Surrogate-model predictions

Task: estimate the ML-predicted hybrid DFT (HSE06) result for a B dopant on a Hf site adjacent to an As dopant on a Hf site in monoclinic hafnium oxide [P21/c] (remark: shallow levels aren't counted).
Answer: (-2/0) CTL above the VBM 3.47 eV